Approximate values from a learned model for materials that may not exist (not first-principles results):

When ScNb3O9 [I4cm] is calculated with ML-DD-r2SCANH with spin-orbit coupling, the excess of the least direct gap over the band gap by DD-r2SCANH is 0.272 eV.
We ran ML-DD-r2SCANH with spin-orbit coupling on HgSnF6 [R-3] and found that its excess of the least direct gap over the band gap by DD-r2SCANH is 0.062 eV.
When KPtPS4 [I4/mcm] is calculated with ML-DD-r2SCANH with spin-orbit coupling, the excess of the least direct gap over the band gap by DD-r2SCANH is 0.163 eV.
We ran ML-DD-r2SCANH on Rb3ErF6 [P21/c] (remark: 4f levels left out) and found that its excess of the least direct gap over the band gap by DD-r2SCANH is 0.005 eV.
When MgBeO2 [Pbam] is calculated with ML-DD-r2SCANH with spin-orbit coupling, the excess of the least direct gap over the band gap by DD-r2SCANH is 0.006 eV.
When Li2MgTl2Cd3Se8 [C2/c] is calculated with ML-DD-r2SCANH with spin-orbit coupling, the excess of the least direct gap over the band gap by DD-r2SCANH is 0.004 eV.
We ran ML-DD-r2SCANH with spin-orbit coupling on MgZnBeS3 [Pmn21] and found that its excess of the least direct gap over the band gap by DD-r2SCANH is 0.017 eV.
When Cu2ZnSiSe3S [Cm] is calculated with ML-DD-r2SCANH with spin-orbit coupling, the excess of the least direct gap over the band gap by DD-r2SCANH is 0.003 eV.
We ran ML-DD-r2SCANH with spin-orbit coupling on K5TlO4 [Pbca] and found that its excess of the least direct gap over the band gap by DD-r2SCANH is 0.002 eV.
When Li2H14C18S2N4O9 [P-1] is calculated with ML-DD-r2SCANH with spin-orbit coupling, the excess of the least direct gap over the band gap by DD-r2SCANH is 0.037 eV.
We ran ML-DD-r2SCANH with spin-orbit coupling on Ba2ZrTe4 [P2_1/m] and found that its excess of the least direct gap over the band gap by DD-r2SCANH is 0.029 eV.
We ran ML-DD-r2SCANH with spin-orbit coupling on NaS [I4/mcm] and found that its excess of the least direct gap over the band gap by DD-r2SCANH is 0.227 eV.
When Na6SnGeTe8Pt4 [P-1] is calculated with ML-DD-r2SCANH with spin-orbit coupling, the excess of the least direct gap over the band gap by DD-r2SCANH is 0.069 eV.
We ran ML-DD-r2SCANH with spin-orbit coupling on Rb3AsO4 [Pnma] and found that its excess of the least direct gap over the band gap by DD-r2SCANH is 0.006 eV.
When Zn2Al3Sb3Te2 [Imm2] is calculated with ML-DD-r2SCANH with spin-orbit coupling, the excess of the least direct gap over the band gap by DD-r2SCANH is 0.099 eV.
When Hg3Al2Se6 [C2] is calculated with ML-DD-r2SCANH with spin-orbit coupling, the excess of the least direct gap over the band gap by DD-r2SCANH is 0.003 eV.